Estimates, from a fitted model

For each compound: ML-estimated fusion temperature [K]; ML-estimated volume per atom [Å³]; ML-estimated bulk modulus [GPa]
tetragonal HgCrCu2S4 (I-42m): 1160, 19.42, 74
Ag3NdBr6: 739, 28.4, 25.7
DyH3: 1400, 9.58, 89
AgYRb2Cl6: 911, 29.6, 24.1
SrLa2Si2O8: 1990, 13.73, 114
RuMg: 1528, 15.69, 125
SnRb8O6: 1022, 22.8, 33.2
GeH2: 289, 14.25, 10.3
Pd2In: 1469, 16.10, 145
CrN0.02Pt0.98Si: 1552, 14.08, 180
Y2EuO4: 2321, 14.83, 127
ZnSe0.99S0.01: 1755, 22.7, 64
NaIrPdSe4: 1037, 22.0, 43.2
Tl3SmTeICl3: 857, 32.4, 23.4
Co3B3Mo2As4O23: 1116, 12.02, 59
ErSBr (Pmmn): 1536, 28.6, 25.8
PrTeCl: 1527, 27.5, 60
Rh3B: 1634, 11.94, 264
hexagonal Mo0.11W0.89C (P-6m2): 3215, 10.37, 398
Nb2Sr6O11: 2402, 15.07, 103
Sn3InAsH12: 336, 15.11, 12.9
Ge2H2S3: 439, 20.1, 12.6
AgTlS2: 885, 25.0, 45.5
Mg3As2O8: 1654, 12.19, 82